Estimates, from a fitted model

ML-estimated band gap [eV]
Mg$_{2}$AlH$_{7}$ 4.78
Sc$_{0.15}$Er$_{1.85}$CdS$_{4}$ 2.49
orthorhombic Er$_{2}$Ba$_{0.01}$Zn$_{0.99}$S$_{4}$ (No. 62) 2.93
SrNbNS$_{2}$ 1.27
monoclinic SrH$_{2}$O$_{2}$ (No. 14) 6.15
In$_{1.88}$Zn$_{0.12}$O$_{3}$ 3.61
TbKSe$_{2}$ 3.02
CaZnTeO 2.78
RbNaMgF$_{4}$ 10.20
monoclinic Ba$_{1.4}$GePt$_{0.6}$Se$_{4}$ (No. 4) 1.50
In2Cu2GeS6 1.85
SrZn$_{2}$Sb$_{0.4}$P$_{1.6}$ 0.87
CrMg$_{4.94}$Co$_{0.06}$O$_{8}$ 2.47
HoFe0.4Cr0.6O3 (holmium iron chromium oxide) 1.98
monoclinic Na$_{2}$Al$_{2}$GeSe$_{6}$ (No. 9) 2.75
InAg1.75Sb5.75S8.25Se2.75 1.36
Lu$_{0.9}$Pr$_{0.1}$VO$_{4}$ 3.67
NaSnAsSe4 1.69
Ca$_{6}$WSe$_{6}$S$_{2}$ 1.77
BaRb$_{2}$SnS$_{4}$ 3.30
Be$_{0.18}$Zn$_{0.82}$O 3.81
Ag$_{1.8}$Na$_{0.2}$S 1.05
FeNaSe$_{2}$ 0.82
monoclinic Na3SmAs2S4O4 (C2/c, #15) 2.75
Ag$_{2}$FeP$_{2}$S$_{6}$ 1.72
CsSnAuS3 2.44
Ca$_{2}$CrReO$_{6}$ 0.32
triclinic Ca$_{3}$Ag$_{2}$Si$_{3}$O$_{10}$ (No. 2) 4.30
Ca$_{6}$Cu$_{4}$GeO$_{10}$Br$_{4}$ 1.85
K$_{0.99}$Cs$_{0.01}$TiAsO$_{5}$ 3.22
SiGeSe (Pnna) 1.13
BaNa$_{3}$Nd$_{3}$O$_{7}$ 4.64